# Learned estimates of DFT results for real and hypothetical materials (not first-principles results)

[ML-r2SCAN meta-GGA] AlInMg₃O₆(011̄8) surface [R3m]: IP = 5.57 eV
[ML-r2SCAN+rVV10] Mg₂SiOsO₆(0 1 0) surface [Pna2₁]: IP = 4.90 eV